ML-r2SCAN gives CeRhMnO<sub>6</sub> in C2 an effective mass of holes of 4.9 m_0.